Predictions of a model fitted to DFT for materials that may not exist (not calculations).

ZnSe (P6422), As on Se's site by an ML model of the study of a defect (r²SCAN+rVV10, against HSE06's band edges) (remark: further charges may be stable) -> defect formation energy (DFE) with E_F at the center of the band gap, under defect-favoring growth conditions 0.5 eV
HfS2 (Fd-3m), Eu on Hf's site, in the growth that favours it most by ML-r²SCAN with HSE06 band edges (remark: further charges may be stable) -> defect formation energy at mid-gap 1.6 eV
Sr2TaN3 (C2/c), substitutional C impurity at the N site (C_N), growth conditions most conducive to defect formation by ML-r²SCAN with HSE06 band edges (remark: further charges may be stable) -> defect formation energy at mid-gap 1.1 eV
KPb4(AsO4)3 (P321), substitutional C impurity at the As site (C_As), growth conditions most conducive to defect formation by ML-r²SCAN with HSE06 band edges (remark: further charges may be stable) -> defect formation energy at mid-gap 1.6 eV